Estimated by a model fitted to DFT

At the ML-predicted r2SCAN+rVV10 level, P-421m BaS3(101) on R-3m CuRhO2(10-14) shows a work of separation per unit area of 1.04 J/m2.
At the ML-predicted r2SCAN+rVV10 level, cubic strontium telluride (100) covered by orthorhombic SrNbO3 (100) (remark: this method failed a lab check: work of separation) shows a work of separation per unit area of 0.64 J/m2.
At the ML-predicted r2SCAN+rVV10 level, tetragonal silver gallium selenide (103) covered by cubic TmMg (100) (remark: this method failed a lab check: work of separation) shows a work of separation per unit area of 2.83 J/m2.
At the ML-predicted r2SCAN+rVV10 level, rhombohedral RbDyS2 (10-11) covered by fcc nickel (100) (remark: this method failed a lab check: work of separation) shows a work of separation per unit area of 1.39 J/m2.
According to ML-predicted r2SCAN+rVV10, lead (111) on germanium dioxide (110) (rutile structure) (remark: this method failed a lab check: a work of adhesion's change between two substrates) has an interface separation energy of 0.72 J/m2.
According to ML-predicted r2SCAN+rVV10, orthorhombic strontium hafnate (010) covered by cubic cobalt chromite (100) has a work of separation per unit area of 2.21 J/m2.
At the ML-predicted r2SCAN+rVV10 level, tetragonal zinc tin phosphide (100) covered by cubic germanium (100) shows a work of separation per unit area of 1.4 J/m2.
At the ML-predicted r2SCAN+rVV10 level, cubic germanium (111) covered by tetragonal lanthanum oxytelluride (101) shows a work of separation per unit area of 0.68 J/m2.
According to ML-predicted r2SCAN+rVV10, hafnium (0001) on gallium oxide (100) (β-gallia structure) (remark: this method failed a lab check: a work of adhesion's change between two substrates) has an interface separation energy of 2.16 J/m2.
At the ML-predicted r2SCAN+rVV10 level, B2 ErMg (111) covered by cementite-type Cr3C (010) shows a work of separation per unit area of 3.81 J/m2.
At the ML-predicted r2SCAN+rVV10 level, cubic hafnium nitride (100) covered by monoclinic Ni3Sn4 (20-1) shows a work of separation per unit area of 2.03 J/m2.
At the ML-predicted r2SCAN+rVV10 level, Cmc21 Ge2ON2(100) on P2/c GdTaO4(010) shows a work of separation per unit area of 1.79 J/m2.
At the ML-predicted r2SCAN+rVV10 level, P42/mnm IrO2(110) on Fm-3m ZrO2(111) (remark: this method failed a lab check: work of separation) shows a work of separation per unit area of 1.85 J/m2.
At the ML-predicted r2SCAN+rVV10 level, rhombohedral SnSb2Te4 (0001) covered by tetragonal Hf5Te4 (110) (remark: this method failed a lab check: work of separation) shows a work of separation per unit area of 0.61 J/m2.
At the ML-predicted r2SCAN+rVV10 level, cerium (001) on titanium disilicide (111) (C54 structure) (remark: this method has passed no lab check, and failed one on pairs that react) shows an interface separation energy of 2.66 J/m2.
At the ML-predicted r2SCAN+rVV10 level, trigonal SrGeTeO6 (0001) covered by rhombohedral cadmium chloride (0001) shows a work of separation per unit area of 0.3 J/m2.
At the ML-predicted r2SCAN+rVV10 level, cubic aluminum phosphide (110) covered by hexagonal magnesium (10-10) (remark: this method failed a lab check: work of separation) shows a work of separation per unit area of 1.34 J/m2.
According to ML-predicted r2SCAN+rVV10, cubic YPd3 (111) covered by cubic BaMoO3 (111) has a work of separation per unit area of 3.29 J/m2.
According to ML-predicted r2SCAN+rVV10, cubic SrTl (100) covered by hexagonal magnesium (0001) has a work of separation per unit area of 1.45 J/m2.
At the ML-predicted r2SCAN+rVV10 level, hexagonal praseodymium bromide (11-20) covered by bcc niobium (100) (remark: this method failed a lab check: work of separation) shows a work of separation per unit area of 0.85 J/m2.
At the ML-predicted r2SCAN+rVV10 level, silicon carbide (111)B (F-43m) covered by tetragonal tin (110) (remark: this method failed a lab check: work of separation) shows a work of separation per unit area of 2.22 J/m2.
According to ML-predicted r2SCAN+rVV10, pyrite-type palladium diarsenide (100) covered by rock-salt indium monotelluride (100) has a work of separation per unit area of 1.01 J/m2.
At the ML-predicted r2SCAN+rVV10 level, P-6m2 WC(11-20) on P63mc CdSe(0001)A (remark: this method failed a lab check: work of separation) shows a work of separation per unit area of 1.49 J/m2.
At the ML-predicted r2SCAN+rVV10 level, rhombohedral lanthanum aluminate (10-14) covered by cubic LuMg (100) (remark: this method failed a lab check: work of separation) shows a work of separation per unit area of 2.08 J/m2.